Learned estimates of DFT results for real and hypothetical materials (not calculations)

We ran ML-DFT-HSE06 on Sr2AgGaF8 (C2/m) and found that its estimated bandgap is 4.7 eV.

We ran ML-DFT-r2SCAN on MoHf on amorphous HfO2 (remark: a learned potential made the glass) and found that its work of separation with slabs frozen at the interface geometry is 3.6 J/m^2.

When AgC$_{6}$O$_{2}$N$_{2}$H$_{5}$S (Pc, #7) is calculated with ML-DFT-r2SCAN, the incompressibility is 19 GPa.

We ran ML-DFT-r2SCAN on Co3Pb2S2 (C2/m) and found that its formation energy is -0.2 eV per atom.

When CaO(100) deposited on HfSiO$_{4}$(101) is calculated with ML-r2SCAN+rVV10 (remark: this method failed a lab check), the work of interfacial separation is 1.6 J/m^2.

We ran ML-r2SCAN+rVV10 on SnBeAg$_{2}$S$_{4}$ (I$\bar{4}$2m, #121) and found that its static k value is 9.

When Cr(110) on MoN(0001) (δ-MoN structure) is calculated with ML-r2SCAN+rVV10 (remark: this method failed a lab check), the work of separation (WoS) is 4.6 J/m^2.

When Ca6SrNi2O9 (I4mm) is calculated with ML-r2SCAN+U, with PBEsol+U's ε∞, the static k value is 20.

We ran ML-r2SCAN+rVV10 with HSE06 band edges on Sb$_{2}$Te$_{3}$ monolayer in contact with TaSe$_{2}$ (remark: this method failed a lab check) and found that its Schottky barrier to the conduction band is 0.6 eV.

We ran ML-DFT-r2SCAN on the ZnSe(110)–Pd$_{3}$B interface and found that its interface energy E$_{int}$ is 0.9 J/m^2.

We ran ML-r2SCAN+U on Ca and Zn on each other's sites in Ca3ZnSnO6 (C2/c) (charge: 0) and found that its antisite pair formation energy (nearby sites) is 0.8 eV.

We ran ML-DFT-r2SCAN on Hf$_{2}$Yb$_{2}$O$_{7}$ (Fd$\bar{3}$m, #227) and found that its estimated bandgap is 0.6 eV.

When SrHfO3/BiInO3 on NdScO3(001) is calculated with an ML model of a dielectric-dependent hybrid+SOC (remark: this method failed a lab check), the E$_{c}$(BiInO$_{3}$) - E$_{c}$(SrHfO$_{3}$) is -1.6 eV.

When TaAgTeF$_{4}$ (I4, #79) is calculated with ML-r2SCANh, the static k value is 9.

When Rb$_{2}$NiC$_{2}$O$_{6}$ (Fdd2, #43) is calculated with ML-DFT-r2SCAN, the formation energy is -1.7 eV per atom.

When amorphous Al66Sb34 oxide is calculated with ML-DFT-r2SCAN (remark: a learned potential made the glass), the per-atom formation energy is -2.6 eV per atom.

We ran ML-r2SCAN+rVV10 with HSE06 band edges on Pnma CaSnO3(010) on Pca21 HfO2(100) and found that its E$_{v}$(CaSnO$_{3}$) - E$_{v}$(HfO$_{2}$) is 0.1 eV.

We ran ML-DFT-r2SCAN on CrNa$_{3}$H$_{7}$ (Cm, #8) and found that its estimated bandgap is 2.7 eV.

When amorphous Si82Mg18 oxynitride with 37% N is calculated with ML-DFT-r2SCAN (remark: a learned potential made the glass), the estimated E$_{g}$ (with band tails) is 3.5 eV.

When amorphous Hf60Cr19As14Ti7 oxide is calculated with ML-r2SCAN+rVV10 (remark: a learned potential made the glass), the energy of formation ΔE$_{f}$ is -3.1 eV per atom.

When the Ga$_{2}$AsSb(001)–LaGa$_{2}$ interface is calculated with ML-r2SCAN with HSE06 band edges (remark: this method failed a lab check), the Schottky barrier to the conduction band is -0.1 eV.

When a WLiO$_{2}$(1 1 $\bar{1}$) slab (C2/c, #15) is calculated with ML-r2SCAN+U, the VBM depth below vacuum is 3.5 eV.

When VCr4Al (P4/mmm) is calculated with ML-DFT-r2SCAN, the ħω_p is 2.8 eV.

When amorphous La77Ba18Si5 oxide is calculated with ML-r2SCAN+rVV10 (remark: a learned potential made the glass), the density ρ is 5.9 g/cm^3.

When La$_{10}$Nb$_{12}$In$_{8}$Ge$_{5}$Rh$_{3}$ (Amm2, #38) is calculated with ML-DFT-r2SCAN, the formation energy is -0.5 eV per atom.

We ran ML-DFT-r2SCAN on a-SiO$_{2}$/(Ba,Cs)O$_{x}$/a-HfO$_{2}$ (Ba:Cs = 50:50 in the interlayer) (remark: a learned potential made the glass; this method failed a lab check; the HfO2 is largely crystalline) and found that its shift in threshold voltage is -1.84 V.

We ran ML-DFT-r2SCAN on the Zr_Zn–Zn_Zr double antisite in ZrZnO$_{3}$ (R3c, #161) (charge: 0) and found that its antisite pair formation energy (nearby sites) is 0.4 eV.

When crystalline V3Mo on amorphous ZrO2 with 2 O/nm² between them is calculated with ML-DFT-r2SCAN (remark: a learned potential made the glass), the work of separation with slabs frozen at the interface geometry is 3.7 J/m^2.

When amorphous Sb68Ta32 oxynitride with 23% N is calculated with ML-DFT-r2SCAN (remark: a learned potential made the glass), the estimated E$_{g}$ (with band tails) is 2.3 eV.

We ran ML-DFT-HSE06 on a MnNiO$_{3}$(0001) slab (P$\bar{3}$1m, #162) (from the bulk band edges) and found that its VBM depth below vacuum is 6.4 eV.

We ran ML-DFT-r2SCAN on Zr$_{11}$SnN$_{11}$ (Cm, #8) and found that its formation energy is -1.8 eV per atom.

We ran ML-r2SCAN+U on Ba2Mn3(HPO4)2(PO4)2 (P21/c) and found that its electron effective mass m* is 0.5 m_e.